Compound, Space group, Functional, mh [m₀]
CsAg(SeO4)2, C2/m, ML-DFT-r2SCAN, 4.1
P16H15N3, P-1, ML-r²SCAN+rVV10, 4.7
ordered Hg0.25Cd0.75Te, Pmn2_1, ML-r²SCAN+rVV10, 0.67
C13H15PS7, P1, ML-r²SCAN+rVV10, 7.7